compound, space group, theory, result
F₁₂InLi₂MoOs₂, P3̄1c, ML-r²SCAN, ΔE to next VB (same spin) 0.006 eV
N₃O₉P₆SeZn₄, I4̄3m, ML-r²SCAN, abs(d_h) 0.00 pC/N